Machine-learning estimates, not calculations

formula	symmetry	system	functional	remark	result
ZnO	-	V_Zn-As_Zn pair	surrogate HSE	shallow levels aren't counted	(0/-) acceptor level below the conduction band 0.18 eV
zinc-blende ZnSe	F-43m	N on Se's site next to Sr on Zn's site	estimated HSE	shallow levels aren't counted	(0/-) acceptor level below the conduction band 2.38 eV
zinc-blende GaAs	F-43m	Ba on Ga's site next to Ga on As's site	ML-HSE	shallow levels aren't counted	(-/2-) double acceptor level below the conduction band 0.22 eV
GaP	-	Nb_Ga-C_Ga pair	surrogate HSE	shallow levels aren't counted	(+/0) donor level below the conduction band 0.8 eV
rutile SnO2	P42/mnm	Cd on Sn's site next to Zn on Sn's site	ML-estimated HSE	shallow levels aren't counted	(3-/4-) transition level below the conduction band 0.35 eV
β-Ga2O3	-	Mn_i-Li_Ga pair	ML-HSE	shallow levels aren't counted	(+/0) donor level below the conduction band 1.89 eV
monoclinic HfO2	P21/c	Cu on Hf's site next to N on O's site	surrogate HSE	shallow levels aren't counted	(3+/2+) triple donor level below the conduction band 4.74 eV
bixbyite Y2O3	-	Mn_i-V_Y pair	ML-HSE	shallow levels aren't counted	(0/-) acceptor level below the conduction band 2.92 eV